Approximate values from a learned model for materials that may not exist.

ScTe (P6₃/mmc), Scᵢ migration, path: the easiest by ML-r2SCAN on a learned potential's paths => barrier height for migration 0.91 eV
NbCrSi (P4/nmm), Si vacancy (V(Si)) diffusion, path: the easiest by ML-r2SCAN on a learned potential's paths => barrier height for migration 1.46 eV